# Surrogate-model predictions for known or invented materials (not simulated directly)

cubic double perovskite NbGdBa2O6 | ML-r²SCAN | enthalpy of formation -3.35 eV atom⁻¹